{"formula": "amorphous SiO2/HfO2 with a mixed-oxide dipole layer (75% Ag, 25% Ca)", "xc": "ML-r2SCAN meta-GGA", "remark": "a learned potential made the glass; this method failed a lab check; the HfO2 is largely crystalline", "threshold shift [V]": -0.98}